Machine-learning estimates, not calculations

Formula	Functional	Remark	Work of separation W_sep [J/m^2]
LaRh2(110)/Cu3Au(110) interface	ML-estimated r2SCAN+rVV10	-	3.66
LaRh2(111)/ScNi2(110) interface	ML-estimated r2SCAN+rVV10	-	3.25
P21212 Pd7Se4(010) on Pbam Y4C5(110)	ML-estimated r2SCAN+rVV10	-	2.53
In(001)/YH2(111) interface	ML-estimated r2SCAN+rVV10	-	1.24
interface between Sn(100) and CaCO3(10−14)	ML-estimated r2SCAN+rVV10	this method failed a lab check: a work of adhesion's change between two substrates	0.35
SnO(001)/Ag2BaS2(0001) interface	ML-estimated r2SCAN+rVV10	-	0.73
PtSn2(111)/TiTe2(0001) interface	ML-estimated r2SCAN+rVV10	-	0.54
NbB(111)/SnWO4(010) interface	ML-estimated r2SCAN+rVV10	this method failed a lab check: work of separation	1.19
Mg(0001)/PbTe(111) interface	ML-estimated r2SCAN+rVV10	this method failed a lab check: work of separation	0.52
RbAlF4(100)/AlN(10-10) interface	ML-estimated r2SCAN+rVV10	-	1.24
BaAg2(011)/β-Co(111) interface	ML-estimated r2SCAN+rVV10	-	1.92
K(110)/Ta3B2(100) interface	ML-estimated r2SCAN+rVV10	-	0.93
PbTe(100)/CaF2(111) interface	ML-estimated r2SCAN+rVV10	-	0.27
Fm-3m Au(110) on I41md TaAs(001)	ML-estimated r2SCAN+rVV10	-	3.35
Cr2AlC(0001)/Mg2PN3(100) interface	ML-estimated r2SCAN+rVV10	this method failed a lab check: work of separation	1.65
RbDyO2(10-14)/RbI(100) interface	ML-estimated r2SCAN+rVV10	-	0.29